Learned estimates of DFT results for real and hypothetical materials (not calculations).

Q: What does an ML model of a learned potential give for a-SiTaO$_x$N$_y$ (Si:Ta = 97:3, O:N = 75:25)?
A: The density is 2.7 g/cm³.

Q: What does ML-r²SCAN+rVV10 give for Fm-3m ZrN(100) on Fm-3m CaS(100) (remark: this method failed a lab check)?
A: The work of separation is 0.7 J/m².

Task: estimate the ML-HSE06+D3 result for (WH$_3$NH$_3$)$_2$HgBr$_4$ (space group No. 64).
Answer: formation energy -0.4 eV/atom

Q: What does ML-DFT-r2SCAN give for a MnAs/Ga$_2$AsP(001) stack?
A: The interface energy is 1.9 J/m².

Task: estimate the ML-r²SCAN+rVV10 result for GaTiS$_2$ (space group No. 156).
Answer: plasma frequency 3.7 eV

Task: estimate the ML-DFT-r2SCAN result for ZrRu$_3$S (space group No. 221).
Answer: resistivity at 300 K 28 μΩ cm

Q: What does ML-DFT-r2SCAN give for TbCr2Si2 (space group I4/mmm)?
A: The formation energy is -0.5 eV/atom.

Task: estimate the ML-DFT-r2SCAN result for ZrMn3Ge2 (space group P63/mmc).
Answer: predicted band gap 0.0 eV

Task: estimate the ML-r²SCAN with HSE06's shift result for amorphous Zn53Si27B20 oxide (remark: a learned potential made the glass; this method failed a lab check).
Answer: predicted Tauc gap 4.0 eV

Task: estimate the ML-DFT-r2SCAN result for CaLaCo2 (space group Fm-3m).
Answer: formation energy 0.2 eV/atom

Q: What does ML-DFT-r2SCAN give for the (101) surface of Ba$_3$Sr$_9$Bi$_4$I$_4$Br$_8$ (space group No. 123)?
A: The surface energy is 0.3 J/m2.

Task: estimate the ML-DFT-r2SCAN result for the point defect $\mathrm{V_{Fe}}^{0}$ in Ag$_7$Fe (space group No. 229) (Fe-rich limit).
Answer: formation energy 0.2 eV